Estimates for ideal, clean interfaces

surrogate r2SCAN+rVV10 predicts that TiO₂ (101) [P4₂/mnm] covered by orthorhombic IrGe (001) (remark: this method failed a lab check: work of separation) has a work of separation of 1.01 J m⁻².

surrogate r2SCAN+rVV10 predicts that Imm2 Cu2SnTe3(010) on R-3m RbSmO2(10-14) (remark: this method failed a lab check: work of separation) has a work of separation of 0.58 J m⁻².

surrogate r2SCAN+rVV10 gives cubic LaPb₃ (110) covered by orthorhombic LaRh (010) a work of separation of 1.62 J m⁻².

surrogate r2SCAN+rVV10 predicts that zinc-blende AlSb (110) covered by orthorhombic Gd₃NbO₇ (100) has a work of separation of 1.59 J m⁻².

surrogate r2SCAN+rVV10 predicts that orthorhombic Ba₂ZnSb₂ (110) covered by AlB2-type ThNi₂ (101̄0) (remark: this method failed a lab check: work of separation) has a work of separation of 1.56 J m⁻².

surrogate r2SCAN+rVV10 predicts that hexagonal BaAgSb (0001) covered by cubic NbC (100) (remark: this method failed a lab check: work of separation) has a work of separation of 0.53 J m⁻².

surrogate r2SCAN+rVV10 predicts that cubic Nb₃Sn (111) covered by monoclinic TaTe₂ (201̄) has a work of separation of 2.06 J m⁻².

surrogate r2SCAN+rVV10 gives tetragonal Dy₂O₂Te (102) covered by tetragonal MnPd (110) (remark: this method failed a lab check: work of separation) a work of separation of 1.64 J m⁻².

surrogate r2SCAN+rVV10 predicts that P4/mmm CoPt(001) on Fm-3m NdS(100) has a work of separation of 2.55 J m⁻².

surrogate r2SCAN+rVV10 predicts that cubic NdSe (100) covered by monoclinic CoGe (110) has a work of separation of 2.03 J m⁻².

surrogate r2SCAN+rVV10 gives rhombohedral Sb₂Te₂Se (0001) covered by tetragonal Ba₄Sb₂O (001) a work of separation of 0.43 J m⁻².

surrogate r2SCAN+rVV10 predicts that rhombohedral B₆P (101̄1) covered by bcc Cr (100) (remark: this method failed a lab check: work of separation) has a work of separation of 4.07 J m⁻².

surrogate r2SCAN+rVV10 gives rock-salt LaBi (100) covered by hexagonal Pt₂Ge (101̄1) a work of separation of 2.04 J m⁻².

surrogate r2SCAN+rVV10 predicts that trigonal La₂O₃ (0001) covered by tetragonal La₂O₂Te (101) has a work of separation of 0.74 J m⁻².

surrogate r2SCAN+rVV10 predicts that Pm-3m LaZn(110) on P63/mmc Ti2AlN(0001) has a work of separation of 2.94 J m⁻².

surrogate r2SCAN+rVV10 gives Pnma ZrGe(001) on Cmcm CaAg(001) a work of separation of 1.67 J m⁻².

surrogate r2SCAN+rVV10 predicts that P63mc ZnO(11-20) on R-3 MnTiO3(01-12) has a work of separation of 2.32 J m⁻².

surrogate r2SCAN+rVV10 predicts that P63/mmc V2GaC(0001) on Pnma PtSi(011) has a work of separation of 3.87 J m⁻².

surrogate r2SCAN+rVV10 predicts that Ta₂O₅ (111) (B-type pentoxide type) with a Pb (111) overlayer (remark: this method failed a lab check: a work of adhesion's change between two substrates) has a work of separation of 0.41 J m⁻².

surrogate r2SCAN+rVV10 gives hexagonal Li₃As (101̄0) covered by MAX-phase Ti₂AlN (0001) (remark: this method failed a lab check: work of separation) a work of separation of 1.84 J m⁻².

surrogate r2SCAN+rVV10 predicts that Fm-3m NiSi2(110) on Cc Cu2GeSe3(010) (remark: this method failed a lab check: work of separation) has a work of separation of 1.36 J m⁻².

surrogate r2SCAN+rVV10 gives I-42d ZnSnP2(100) on Amm2 BaTiO3(100) a work of separation of 0.64 J m⁻².

surrogate r2SCAN+rVV10 gives fcc Ni (100) covered by hexagonal Re (0001) a work of separation of 5.46 J m⁻².

surrogate r2SCAN+rVV10 gives hexagonal LaZn₅ (112̄1) covered by orthorhombic Fe₃C (010) a work of separation of 3.23 J m⁻².